Machine-learning estimates, not calculations

a HfMo2(100)/CoAsS(010) stack was studied in ML-predicted r2SCAN+rVV10 (remark: this method failed a lab check: work of separation), where its work of separation equals 3.6 J/m².

a TiSi(110)/Ba3SiO5(112) stack was studied in ML-predicted r2SCAN+rVV10 (remark: this method failed a lab check: work of separation), where its work of separation equals 1.2 J/m².

Within ML-predicted r2SCAN+rVV10, a SrF2(111)/Li2Te(111) stack is found to have a work of separation of 0.4 J/m².

Within ML-predicted r2SCAN+rVV10, Pnnm CrB4(100) on P3121 GeO2(10-10) (remark: this method failed a lab check: work of separation) is found to have a work of separation of 3.3 J/m².